Machine-learning estimates for known or invented materials (not first-principles results):

Formula; Space group; Case; Theory; Remark; Result
BaCaTi2N4; P4mm; at 300 K; ML-DFT (r2SCAN); -; phonon thermal conductivity of the isotopically pure crystal 6 W/mK
interface of HgCdS (Hg content 50%) with AlAsSb (Sb content 81.25%), pseudomorphic on InAs₀.₉₃₇₅Sb₀.₀₆₂₅(001); -; -; ML-HSE06+SOC; this method failed a lab check; VBO (Hg₀.₅Cd₀.₅S relative to AlAs₀.₁₈₇₅Sb₀.₈₁₂₅) -0.9 eV
ErBi2O4Cl; P4/mmm; Br on O's site; ML-hybrid DFT (HSE06); "further charges may be stable; 4f levels left out"; (+1/0) charge transition level above the VBM 2.5 eV
Mo3Re on amorphous Al2O3; -; -; ML-DFT (r2SCAN); a learned potential made the glass; unrelaxed W_sep 2.4 J/m2
Mn; Fm3̄m, No. 225; single arsenic impurity atom; ML-DFT (r2SCAN); -; dissolution energy from the elemental solute -0.4 eV
YCu₂ in contact with AlGaAs₂(001); -; -; ML-DFT (r2SCAN); -; interface energy E_int -0.7 J/m2
Ta₀.₇Si₀.₁₂P₀.₁₈ glass; -; -; ML-DFT (r2SCAN); "a learned potential made the glass; the modulus is about 15% above a fully relaxed glass's"; tensile modulus 198 GPa
Ca₇ScMn₁₄Ni₁₀; P6₃mc, No. 186; neutral vacancy on the Mn sublattice (V_Mn), manganese-rich environment; ML-DFT (r2SCAN); -; formation enthalpy 0.8 eV
VZn₃ in contact with CdTe(001); -; -; ML-r2SCAN with HSE06 band edges; this method failed a lab check; n-type Schottky barrier 0.4 eV
Sr3Al2N4; Pnna; (010) surface, from the bulk band edges; ML-hybrid DFT (HSE06); -; E_vac − E_VBM 2.3 eV
Hg₂Ir₂O₇; Fd3̄m, No. 227; neutral vacancy on the O sublattice (V_O), oxygen-rich environment; ML-DFT (r2SCAN); -; formation enthalpy 0.8 eV
Sn(100) on GeO2(101) (rutile structure); -; -; ML-r2SCAN+rVV10 with HSE06 band edges; -; n-type Schottky barrier 0.6 eV